# Output of a DFT surrogate for materials that may not exist (not simulated directly)

With ML-DFT-r2SCAN, we obtain for Ca₂PO₃N (Pnma) a static dielectric constant ε_0 of 13. Calculations on SrZr0.75Sn0.25O3/KNb0.5Sb0.5O3 on Ca0.5Pb0.5Zr0.5Hf0.5O3(001) with an ML model of a dielectric-dependent hybrid+SOC (remark: this method failed a lab check) yield a conduction-band edge of KNb₀.₅Sb₀.₅O₃ above that of SrZr₀.₇₅Sn₀.₂₅O₃ of -1.9 eV. With ML-r2SCAN+U, we obtain for FeSn₂TaO₈ (P1̄) a heat of formation of -2.3 eV atom⁻¹. With ML-r2SCAN with HSE06 band edges, we obtain for GaAs(001) with an AuSn overlayer (remark: this method failed a lab check) a barrier height Φ_Bn of 0.7 eV.